monoclinic Ca3AsN in C2/m by ML-r2SCAN+rVV10 shifted to the HSE06 gap => onset of direct absorption at 1 per μm 1.8 eV
triclinic Ba3Ga2O6 in P-1 by ML-r2SCAN shifted to the HSE06 gap => predicted onset above band gap 0.18 eV
triclinic Li5Mo3O12 in P-1 by ML-r2SCAN+U shifted to the HSE06 gap => onset of direct absorption at 1 per μm 3.6 eV
trigonal PbSn3O8 in P3221, temp. 300 K by ML-DFT (r2SCAN) => lattice thermal diffusivity 1.6 mm²/s
hexagonal HfCe2B6 in P6/mmm by ML-DFT (r2SCAN) => absorption of a small sphere in water (400 to 700 nm) 14 μm²/μm³
Pt3Ag4Au4 in Immm by ML-DFT (r2SCAN) => daylight through a 10 nm film 31 %
cubic Cr6FeSi in Pm-3 by ML-DFT (r2SCAN) => elastic constant (C11) 298 GPa
tetragonal La2MnZnAs2O2 in P-4m2 by ML-DFT (r2SCAN) => mean sound speed 3.0 km/s